According to an ML model of a learned potential, Ta-Al-Sr-Si-O glass (cation ratio Ta:Al:Sr:Si = 40:39:11:10) has a density of 5.12 g/cm3.
At the ML-r2SCAN level, the (1-32) surface of YSc17Ir6O36 (space group P1, triclinic) (from the bulk band edges) shows an IP of 4.84 eV.
According to ML-HSE06 + spin-orbit coupling, Si0.125Ge0.875/In0.625Ga0.375P on InP(110) (remark: this method failed a lab check) has an electron barrier from the first layer into the second layer of 0.28 eV.
According to ML-r2SCAN, the PdCu/ZnS(110) metal-semiconductor junction has an energy per unit interface area of 0.97 J/m2.
At the ML-r2SCAN level, the (111) surface of CuZrRuO6 (space group Cmmm, orthorhombic) shows a vacuum work function of 6.23 eV.
According to ML-r2SCAN, an isolated Se solute atom in Rh (space group P6_3/mmc, hexagonal) has a solution energy relative to the elemental solute of 0.91 eV.
At the ML-r2SCAN+rVV10 level, Te-Ti-La-Al-O glass (cation ratio Te:Ti:La:Al = 65:18:12:5) (remark: a learned potential made the glass) shows a ΔEf of -1.88 eV atom⁻¹.
According to ML-r2SCAN+rVV10 with HSE06 band edges, a calcium substitutional on barium (Ca_Ba) in BaCu2GeSe4 (space group P3_121, trigonal) (remark: further charges may be stable) has a (+/0) charge transition level above the VBM of 0.01 eV.
At the ML-r2SCAN+U+rVV10 level, RbK2UBr6 (space group R3) shows a formation enthalpy of -1.88 eV atom⁻¹.
According to ML-r2SCAN+rVV10, the cubic ZnS(111)A/4H SiC(0001)A interface (remark: this method failed a lab check) has a separation work of 3.79 J/m2.
At the ML-r2SCAN+rVV10 level, Te-Pb-Zr-La-O glass (cation ratio Te:Pb:Zr:La = 38:24:21:17) (remark: a learned potential made the glass) shows a ΔEf of -2.17 eV atom⁻¹.
According to ML-HSE06, Os2GeSi2 (space group Pbcn) has an ε∞ of 16.1.
At the ML-r2SCAN+U level, Tl2Ni3F8 (space group P4_332, cubic) shows a predicted band gap Eg of 4.09 eV.
According to ML-r2SCAN, Cs3BaNa3Ce3F20 (space group Cc, monoclinic) has an average electron effective mass of 48 m0.
At the ML-r2SCAN+rVV10 level, Cr(110) on SiC(10−10) (4H structure) (remark: this method failed a lab check) shows an ideal work of separation (W_sep) of 3.77 J/m2.
According to ML-r2SCAN, MnGe2Se4 (space group Ama2, orthorhombic) has an average electron effective mass of 0.61 m0.